Machine-learning estimates, not calculations

rutile GeO2, B on Ge's site next to In on Ge's site
functional: ML-estimated HSE06
remark: shallow levels aren't counted
E(-1/-2) − E_VBM: 1.22 eV